AsGeTe3 (space group P-31m), neutral Te vacancy, Te-rich by ML-r2SCAN+rVV10 → defect formation energy 0.95 eV
BiZn2NO6 (space group P-1), neutral Zn vacancy, Zn-rich by ML-r2SCAN meta-GGA → defect formation energy 5.37 eV
MgCuSn2GeAs5 (space group P1), V_Cu^{0}, Cu-rich by ML-r2SCAN meta-GGA → defect formation energy 0.91 eV
Tl3HgO4 (space group Pm-3m), V_Hg^{0}, Hg-rich by ML-r2SCAN meta-GGA → defect formation energy 0.90 eV
YVO4 (yttrium vanadate) (space group Cmcm), Vac_O^{0}, O-rich by ML-r2SCAN meta-GGA → defect formation energy 5.47 eV
Mg2GaNbN4 (space group Pmn21), neutral N vacancy, N-rich by ML-r2SCANh → defect formation energy 4.09 eV
MoFeGaC (space group P-3m1), V_C^{0}, C-rich by ML-r2SCAN meta-GGA → defect formation energy 0.37 eV
TcFe2Ni5 (space group I4/mmm), neutral Fe vacancy, Fe-rich by ML-r2SCAN meta-GGA → defect formation energy 1.71 eV
Zr3TlN (space group F222), neutral N vacancy, N-rich by ML-r2SCAN meta-GGA → defect formation energy 4.30 eV
RbMgScTe3 (space group P21/m), V_Sc^{0}, Sc-rich by ML-r2SCAN meta-GGA → defect formation energy 6.01 eV
SnS (stannous sulfide) (space group Pnma), V_Sn^{0}, Sn-rich by ML-r2SCAN+rVV10 → defect formation energy 2.02 eV
Pb3As2Se6 (space group R-3m), V_Se^{0}, Se-rich by ML-HSE06+D3 → defect formation energy 1.50 eV
GaCu8Ge7BiO20 (space group I4mm), V_O^{0}, O-rich by ML-r2SCAN meta-GGA → defect formation energy 2.90 eV
VFeNiSi (space group F-43m), Vac_Ni^{0}, Ni-rich by ML-r2SCAN meta-GGA → defect formation energy 0.44 eV
Na3Ca12V2O20 (space group R3m), Vac_O^{0}, O-rich by ML-r2SCAN meta-GGA → defect formation energy -0.11 eV
WMn2B4 (space group Immm), V_W^{0}, W-rich by ML-r2SCAN meta-GGA → defect formation energy 1.13 eV
Ga4SnTe9 (space group P4), V_Sn^{0}, Sn-rich by ML-r2SCAN meta-GGA → defect formation energy 1.49 eV
Ba2AgGe3 (space group Fmmm), V_Ag^{0}, Ag-rich by ML-r2SCAN meta-GGA → defect formation energy 0.63 eV
Pd6CuGa (space group P4/mmm), V_Cu^{0}, Cu-rich by ML-r2SCAN meta-GGA → defect formation energy 1.19 eV
K2Mo2O3(O2)4·4H2O (space group P-1), V_O^{0}, O-rich by ML-GGA-PBEsol → defect formation energy 0.15 eV
Cu2ZrAlSe4 (space group P2221), neutral Se vacancy, Se-rich by ML-r2SCAN meta-GGA → defect formation energy 3.08 eV
Mg2HfTiO6 (space group P21/m), V_O^{0}, O-rich by ML-r2SCAN meta-GGA → defect formation energy 6.08 eV
La2SiO5 (lanthanum monosilicate) (space group C2/c), V_La^{0}, La-rich by ML-r2SCAN meta-GGA → defect formation energy 13.61 eV
Ba2Pt(OH)8 (space group Pbca), V_O^{0}, O-rich by ML-r2SCAN meta-GGA → defect formation energy 2.21 eV
Cu2SeS3 (space group Imm2), V_Cu^{0}, Cu-rich by ML-r2SCAN meta-GGA → defect formation energy 0.77 eV
Hf2Au9Zn3 (space group C2/c), V_Zn^{0}, Zn-rich by ML-r2SCAN meta-GGA → defect formation energy 0.98 eV
Bi2OSe2 (space group P4/nmm), neutral Bi vacancy, Bi-rich by ML-r2SCAN+rVV10 → defect formation energy 2.62 eV
Be2ZnCrO6 (space group P-421m), V_O^{0}, O-rich by ML-r2SCAN meta-GGA → defect formation energy 2.66 eV
OsS2 (osmium(IV) sulfide) (space group P212121), V_S^{0}, S-rich by ML-r2SCAN+U → defect formation energy 3.81 eV
Y7In3N2 (space group Cmmm), neutral N vacancy, N-rich by ML-r2SCAN+rVV10 → defect formation energy 4.38 eV
Na2IrO3 (sodium iridate) (space group C2/m), V_O^{0}, O-rich by ML-r2SCAN meta-GGA → defect formation energy 3.53 eV
CdZn2I6 (space group Pc), V_I^{0}, I-rich by ML-r2SCAN+rVV10 → defect formation energy 2.32 eV